Surrogate-model predictions for materials that may not exist

ML-r2SCAN predicts that RhHf4P [P4/mcc] (remark: without LO-TO splitting) has a highest Γ-point phonon frequency of 285 cm⁻¹.
ML-r2SCAN+U+rVV10 predicts that Ag2Cs6AsP7Se22 [R-3] (remark: without LO-TO splitting) has a highest Γ-point phonon frequency of 480 cm⁻¹.
ML-r2SCAN+U predicts that Cu6Sc5Mg3Sr6O24 [P-1] (remark: without LO-TO splitting) has a highest Γ-point phonon frequency of 697 cm⁻¹.
ML-r2SCAN predicts that SnGaY [Pnma] (remark: without LO-TO splitting) has a highest Γ-point phonon frequency of 200 cm⁻¹.
ML-r2SCAN+U predicts that MgCoBO4 [Pnma] (remark: without LO-TO splitting) has a highest Γ-point phonon frequency of 1156 cm⁻¹.
ML-r2SCAN gives HfBe4N4 [P-31c] (remark: without LO-TO splitting) a highest Γ-point phonon frequency of 896 cm⁻¹.
ML-r2SCAN predicts that Mg2TaBO6 [Pnma] (remark: without LO-TO splitting) has a highest Γ-point phonon frequency of 1092 cm⁻¹.
ML-r2SCAN gives Sr7V7PbCl7O23 [C2] (remark: without LO-TO splitting) a highest Γ-point phonon frequency of 964 cm⁻¹.
ML-r2SCAN predicts that LiUO2(BO3) [Pbcm] (remark: without LO-TO splitting) has a highest Γ-point phonon frequency of 1409 cm⁻¹.
ML-r2SCAN predicts that V4Zn5 [I4/mmm] (remark: without LO-TO splitting) has a highest Γ-point phonon frequency of 296 cm⁻¹.
ML-r2SCAN predicts that RhAlMn8Zr6 [I4mm] (remark: without LO-TO splitting) has a highest Γ-point phonon frequency of 305 cm⁻¹.
ML-r2SCAN+U gives Tl2NiCl3F [Immm] (remark: without LO-TO splitting) a highest Γ-point phonon frequency of 355 cm⁻¹.
ML-r2SCAN predicts that BeZr6Cl12 [R-3] (remark: without LO-TO splitting) has a highest Γ-point phonon frequency of 660 cm⁻¹.
ML-HSEsol predicts that Pb3S2Br2 [C2/m] (remark: without LO-TO splitting) has a highest Γ-point phonon frequency of 270 cm⁻¹.
ML-r2SCAN+rVV10 gives CsPCl4 [C2/m] (remark: without LO-TO splitting) a highest Γ-point phonon frequency of 490 cm⁻¹.
ML-r2SCAN+U predicts that CrFe2NiSbPtO10 [P-31c] (remark: without LO-TO splitting) has a highest Γ-point phonon frequency of 718 cm⁻¹.
ML-r2SCAN predicts that FeCo7O8 [P3m1] (remark: without LO-TO splitting) has a highest Γ-point phonon frequency of 603 cm⁻¹.
ML-r2SCAN gives chiolite (Al3Na5F14) (remark: without LO-TO splitting) a highest Γ-point phonon frequency of 730 cm⁻¹.
ML-r2SCAN gives Sn4PbBa3O12 [P4mm] (remark: without LO-TO splitting) a highest Γ-point phonon frequency of 747 cm⁻¹.
ML-r2SCAN+rVV10 gives NaAu2F12 [P-1] (remark: without LO-TO splitting) a highest Γ-point phonon frequency of 692 cm⁻¹.
ML-r2SCAN predicts that HgSO4 [P4/ncc] (remark: without LO-TO splitting) has a highest Γ-point phonon frequency of 1170 cm⁻¹.
ML-r2SCAN+U predicts that IrCoF6 [R-3] (remark: without LO-TO splitting) has a highest Γ-point phonon frequency of 615 cm⁻¹.
ML-r2SCAN predicts that BiCrMg14 [Amm2] (remark: without LO-TO splitting) has a highest Γ-point phonon frequency of 292 cm⁻¹.
ML-r2SCAN predicts that Cd3Cr4Na6Si9O30 [P1] (remark: without LO-TO splitting) has a highest Γ-point phonon frequency of 1104 cm⁻¹.